ML-r2SCAN+U predicts that W2AgLiO7 in No. 10 has a shear modulus of 34.3 GPa.